Estimates, from a fitted model

For each compound: ML-estimated volume per atom [Å³/atom]; ML-estimated highest optical mode frequency [cm⁻¹]; ML-estimated bulk modulus B [GPa]; ML-estimated thermal conductivity [W/mK]; ML-estimated elastic modulus [gigapascals]
Si2H6Te (disilyl telluride) is 16.4 2500 8 4.4 13.6
Sm2PbSe5 is 25 190 63 0.9 75
AgBiCl4 is 26 260 30 0.33 22.8
YAl3Ga9N13 is 11.7 760 180 10 237
Mn2.1Fe0.9Ge is 12.7 270 110 7.0 174
LiCo3P3O11 is 11.0 1200 90 3.1 121
Na3Ir2O6 is 11.6 660 100 3.6 107
K2SrNb6O18 (space group R-3) is 14.3 940 90 1.7 126
BaLiSiHO4 is 12.2 1700 68 1.7 87
RbNaH4SO5 is 12.2 2800 24 0.79 30.0
Rb2Cd5Sb4 is 31 140 26 0.9 27.7
NaBGe3O8 is 11.6 1200 80 2.6 111
Ni3Si2Tm is 13.7 410 150 18 197
NiH12Ge4S2N2O6 is 11.5 2600 25 1.3 34.3
Cr1.8Bi1.2Te4 is 28 210 39 1.2 55
GeO4Se4H10 is 13.6 2800 15 1.3 19.6
KAu2F12 is 15.3 650 15 1.2 19.3
CdIr2F8 is 13.1 610 55 2.4 58
Ca2Fe2H2OF10 is 12.0 1400 52 2.3 67
LiMnC3N3O is 14.8 2100 34 3.8 37.1
SnHg is 25 100 43 40 21.3
CdSb6O8I4 is 23 620 27 0.9 38.7
Ce2Hf2O5Se2 is 17.2 580 110 2.8 145
Cs2KAsPb3O10 is 18.2 780 53 1.1 56
Sr3Na0.6Li5.4Ta2O11 (space group Pmma, orthorhombic) is 11.8 760 100 1.8 143
S12As26FeH12Cl4O2 is 21 1500 18 1.5 23.7
V2.82Mn0.18Pd is 14.0 320 200 7.0 189
CsAuCl4 (cesium tetrachloroaurate) is 31 370 12 0.69 13.0
CoGaS is 15.1 390 90 8 142
Ca3PtCl2O4 is 16.6 670 62 2.9 74
ReGe2Au2O7 is 15.1 910 55 2.9 67
Sb0.7As0.3BrO2F6 is 15.5 990 14 1.0 20.8